Machine-learning estimates for known or invented materials (not simulated directly):

At the ML-r²SCAN+rVV10 level, hexagonal Ru$_{7}$B$_{3}$(0001) on top of hexagonal MoS$_{2}$(0001) (remark: this method failed a lab check) shows a work of separation of 1.82 J/m².

At the ML-r²SCAN, quasi-harmonic to first order level, CrPd (P4/mmm) shows a mean linear thermal expansion coefficient at 300 K from r2SCAN of 13.0 ×10⁻⁶ K⁻¹.

According to ML-r²SCAN+rVV10, Pd(001) on V-ended V3Si(111) (A15 structure) (remark: this method failed a lab check) has a work of separation of 4.92 J/m².

According to ML-DFT (r2SCAN), Ba$_{2}$LaTaO$_{6}$ (#148) has a high-frequency dielectric constant ε$_{∞}$ of 4.30.

According to ML-r²SCAN+rVV10, TiH$_{2}$Br$_{6}$ (#6) has a m$_{h}$ of 2.60 m_e.

According to ML-r²SCAN+rVV10, Sr$_{2}$La$_{4}$Ho$_{2}$BrCl$_{3}$O$_{11}$ (#8) has a modulus of rigidity of 32.3 GPa.

At the ML-DFT (r2SCAN) level, a-Te$_{0.72}$Si$_{0.28}$O$_{2}$ (remark: a learned potential made the glass) shows a dielectric constant κ (static) of 15.3.

At the ML-DFT (PBEsol) level, the (101) surface of Nb2Be (I4/mcm) shows a surface energy σ of 2.76 J/m².

At the ML-DFT (r2SCAN) level, Zr$_{2}$CS (#194) shows a ρ(300 K) of 16.4 μΩ cm.

According to ML-r²SCAN+rVV10, La$_{9}$Mg$_{35}$As$_{2}$ (#5) has a predicted band gap of 0.00 eV.

At the ML-DFT (r2SCAN) level, the (0 2 1) surface of BaLaTi$_{4}$Al$_{3}$Zn$_{3}$O$_{18}$ (#4) shows an ionization potential (IP) of 6.26 eV.

According to ML-r²SCAN+rVV10, HgZn$_{3}$Si$_{21}$P$_{3}$ (#162) has a ΔE$_{f}$ of -0.03 eV/atom.

At the ML-HSE06 + SOC level, the CdS$_{0.6875}$Se$_{0.3125}$/In$_{0.5625}$Ga$_{0.4375}$As$_{0.75}$Sb$_{0.25}$ heterojunction on a (001) GaSb substrate (remark: this method failed a lab check) shows a band offset CBM(second layer) − CBM(first layer) of -0.19 eV.

At the ML-r²SCAN and r²SCAN+rVV10 level, K$_{8}$Pd$_{6}$Se$_{13}$ (#166) shows a high-frequency dielectric constant ε$_{∞}$ of 7.46.

According to ML-DFT (r2SCAN), the FeSn–Si(111) interface has an interfacial energy σ of 1.24 J/m².

According to an ML model of a learned potential, a-Ge$_{0.23}$As$_{0.05}$Se$_{0.72}$ has a volumetric mass density of 3.93 g/cm^3.

At the ML-DFT (r2SCAN) level, a dilute La solute in Cr (Im-3m) shows an enthalpy of dissolution of the solute from its elemental form of 4.81 eV.

At the ML-DFT (r2SCAN) level, ZrSc (#63) shows an unscreened plasma frequency of 3.34 eV.

At the ML-r²SCAN+rVV10 with HSE06 band edges level, the interface between Zr(0001) and diamond-type C(111) shows a Schottky barrier Φ$_{n}$ of 3.98 eV.

According to ML-DFT (r2SCAN), AlSi5Ni2Au (Imm2) has a ΔE$_{f}$ of -0.20 eV/atom.

At the ML-DFT (r2SCAN) level, Y$_{3}$MgAg$_{2}$Ir$_{3}$ (#107) shows a bulk modulus K of 108 GPa.

At the ML-DFT (r2SCAN) level, the (0 1 0) surface of PtBi$_{2}$ (#14) shows an E$_{vac}$ − E$_{F}$ of 4.28 eV.

At the ML-DFT (r2SCAN) level, SnW2O8 (C2/c) shows an electronic part of the relative permittivity at the r²SCAN level of 4.21.

At the ML-r²SCANh level, PbBi$_{8}$Si$_{7}$O$_{28}$ (#8) (remark: without LO-TO splitting) shows a highest phonon wavenumber at q = 0 (without LO–TO splitting) of 1055 cm-1.

At the ML-hybrid DFT (HSE06) level, Sr$_{2}$CaNi$_{3}$C$_{6}$O$_{18}$ (#187) shows a predicted band gap of 4.96 eV.

According to ML-r²SCAN+rVV10 with HSE06 band edges, the 1L MoTe$_{2}$/CuZn(110) interface (remark: this method failed a lab check) has a Schottky barrier Φ$_{n}$ of 0.49 eV.

According to ML-r²SCAN+rVV10, amorphous Hf57Ti26La17 oxide (remark: a learned potential made the glass) has a volumetric mass density of 7.54 g/cm^3.

According to ML-HSE06 + SOC, the In$_{0.875}$Ga$_{0.125}$As/In$_{0.4375}$Ga$_{0.5625}$As$_{0.25}$Sb$_{0.75}$ heterojunction on a (001) GaSb substrate (remark: this method failed a lab check) has a band offset VBM(first layer) − VBM(second layer) of -0.49 eV.

According to ML-r²SCAN+rVV10 with HSE06 band edges, a γ-Li$_{3}$PO$_{4}$(100)/β-K$_{2}$SO$_{4}$(100) junction has a band offset VBM(film) − VBM(substrate) of 0.16 eV.

According to ML-DFT (r2SCAN), the (11-24) surface of Y$_{2}$ZrTi$_{2}$B$_{10}$ (#164) has a surface energy σ of 2.64 J/m².

At the ML-r²SCAN with HSE06 band edges level, Pb incorporated on the Bi sublattice (Pb$_{Bi}$) in Bi$_{3}$SbO$_{7}$ (#2) (in the growth regime where the defect forms most readily) (remark: further charges may be stable) shows a ΔH$_{f}$ (E$_{F}$ = E$_{VBM}$ + E$_{g}$/2) of 0.13 eV.

According to ML-r²SCAN+rVV10, Ba10Ca2In5SbO10 (P-43m) has a predicted band gap of 0.00 eV.